Surrogate-model predictions

Pnma CsPbBr3(010) on P4mm PbTiO3(100) by surrogate r²SCAN+rVV10 → W_sep 0.91 J m⁻²
Pnnm InS(010) on Fm-3m Be2C(111) by surrogate r²SCAN+rVV10 → W_sep 0.63 J m⁻²
Fd-3m LaPt2(110) on Pm-3m BaMoO3(110) by surrogate r²SCAN+rVV10 → W_sep 1.89 J m⁻²
R-3m NaHF2(01-12) on a P31c Ge3N4(10-10) substrate by surrogate r²SCAN+rVV10 → W_sep 1.1 J m⁻²
Fm-3m SnTe(111) on C2/c LaNbO4(22-1) by surrogate r²SCAN+rVV10 → W_sep 0.51 J m⁻²
P63/mmc Ti2GaC(0001) on P63/mmc Ti(10-11) by surrogate r²SCAN+rVV10 → W_sep 4.37 J m⁻²
Pm-3m SmRh(111) on a Pm-3m LaPd3(100) substrate by surrogate r²SCAN+rVV10 → W_sep 3.32 J m⁻²
Pm-3m ScAl3(110) on a R-3m NaYS2(10-14) substrate by surrogate r²SCAN+rVV10 (remark: this method failed a lab check: work of separation) → W_sep 0.99 J m⁻²
Cmc21 BaMgF4(010) on a R-3m SrCN2(11-20) substrate by surrogate r²SCAN+rVV10 → W_sep 0.65 J m⁻²
Sb(0001) on delafossite-type PtCoO2(11−20) by surrogate r²SCAN+rVV10 (remark: this method has passed no lab check, and failed one on pairs that react) → W_sep 1.42 J m⁻²
P63/mmc Ti(0001) on P63/mmc Ru(10-10) by surrogate r²SCAN+rVV10 → W_sep 6.09 J m⁻²
Cmcm TlI(001) on R-3m RbLuSe2(10-14) by surrogate r²SCAN+rVV10 → W_sep 0.46 J m⁻²
Im-3m Na(110) on Pnnm PtGe2(101) by surrogate r²SCAN+rVV10 → W_sep 1.42 J m⁻²
Pm-3m LaZn(100) on Pnma PtGe(011) by surrogate r²SCAN+rVV10 → W_sep 2.75 J m⁻²
P63/mmc NbSe2(0001) on R-3c InBO3(10-14) by surrogate r²SCAN+rVV10 (remark: this method failed a lab check: work of separation) → W_sep 0.36 J m⁻²
Pm-3m BaMoO3(100) on a Fm-3m Al(111) substrate by surrogate r²SCAN+rVV10 → W_sep 2.02 J m⁻²